Output of a DFT surrogate for real and hypothetical materials (not simulated directly).

With ML-r²SCAN, we obtain for As3Al4 (R-3m) a Drude plasma frequency of 3.87 eV.

With ML-r²SCAN, we obtain for Rh2Ge on Cd2SeTe(110) an interface energy per unit area of 0.95 J/m^2.

With ML-r²SCAN, we obtain for Hf3Ca4O10(1 0 0) surface (I4/mmm) (from the bulk band edges) an ionization potential (IP) of 4.95 eV.

Calculations on the MgSSe (Se fraction 0.4375)/In0.25Al0.75As0.75Sb0.25 heterojunction, strained to In0.375Al0.625As (001) with ML-HSE06+SOC (remark: this method failed a lab check) yield an Ec(In0.25Al0.75As0.75Sb0.25) - Ec(MgS0.5625Se0.4375) of -0.02 eV.

Calculations on Cs2C2Y8 (P21/c) with ML-r²SCAN (remark: without LO-TO splitting) yield a highest phonon wavenumber at q = 0 (without LO–TO splitting) of 421 cm^-1.

With ML-r²SCAN+rVV10, we obtain for Ni3Si(100) (Pm-3m)/CaGeN2(001) (I-42d) (remark: this method failed a lab check) an interfacial work of separation of 3.25 J/m^2.

Calculations on Cmcm CaAg(010) on Fm-3m Rh(111) with ML-r²SCAN+rVV10 (remark: this method failed a lab check) yield an interfacial work of separation of 2.69 J/m^2.

Calculations on Au5Ni2Cu2Y6 (Pc) with ML-r²SCAN yield a ρ(300 K) of 43.7 μΩ cm.

With ML-HSE06, we obtain for NbSmCa2O6(1 0 0) surface (C2/m) (from the bulk band edges) (remark: 4f levels left out) an ionization potential (IP) of 6.34 eV.

Calculations on NiBa2Si3(11-21) surface (P-62m) with ML-r²SCAN yield a surface energy γ of 0.67 J/m^2.

With ML-r²SCAN with HSE06's shift, we obtain for amorphous 47.1Al2O3-39.7ZrO2-13.2HfO2 (mol%) (remark: a learned potential made the glass; this method failed a lab check) an estimated optical band gap Eg from the Tauc plot of 5.51 eV.

Calculations on Ta2O5(100) (C2/c)/InNbO4(110) (P2/c) with ML-r²SCAN+rVV10 (remark: this method failed a lab check) yield an interfacial work of separation of 1.65 J/m^2.

Calculations on Ba3HfFe2Sn2O12 (C2) with ML-r²SCAN+U (remark: without LO-TO splitting) yield a highest phonon wavenumber at q = 0 (without LO–TO splitting) of 745 cm^-1.

With an ML model of the study of a defect (r²SCAN+rVV10, against HSE06's band edges), we obtain for C on As's site in Sb3AsS6 (Pmc21) (remark: further charges may be stable) a defect formation enthalpy at mid-gap EF under the growth conditions most favourable to the defect of 1.89 eV.

With ML-r²SCAN, we obtain for MgCu2Ge(1 1 0) surface (Fm-3m) a surface energy γ of 0.71 J/m^2.

With ML-r²SCAN, we obtain for HfO2 covered by crystalline IrW (remark: a learned potential made the glass) an unrelaxed W_sep of 2.91 J/m^2.

Calculations on PdBiO3(0 0 1) surface (P21/m) with ML-r²SCAN yield an ionization potential (IP) of 5.09 eV.

Calculations on Ru7Pu4Ge6 (Im-3m) with ML-r²SCAN yield a compression modulus of 154 GPa.

With ML-r²SCAN+rVV10, we obtain for a-B0.78Ca0.22O0.597N0.529 (remark: a learned potential made the glass) a mass density (ρ) of 2.36 g/cm³.

Calculations on amorphous 52HfO2-48SrO (mol%) with ML-r²SCAN+rVV10 (remark: a learned potential made the glass) yield a Young's modulus of 86 GPa.

With an ML model of a dielectric-dependent hybrid+SOC, we obtain for β-Al0.75Ga1.25O3/β-Al0.5In0.25Ga1.25O3 on β-Ga2O3(−201) (remark: this method failed a lab check) an Ec(β-Al0.5In0.25Ga1.25O3) - Ec(β-Al0.75Ga1.25O3) of -0.30 eV.

With ML-r²SCAN+rVV10, we obtain for CoZn7Se8 (F-43m) (temperature: 300) an average LTC at 300 K excluding isotope scattering, from r2SCAN Boltzmann transport calculations of 19.0 W/mK.

With ML-r²SCAN and r²SCAN+rVV10, we obtain for Ag2IF·H2O (P21) an optical dielectric constant of 4.50.

Calculations on the point defect Al_P in SnMgAsP (Cc) (in the growth that favours it most) with ML-r²SCAN+rVV10 with HSE06 band edges (remark: further charges may be stable) yield a formation energy for EF in the middle of the band gap of 3.13 eV.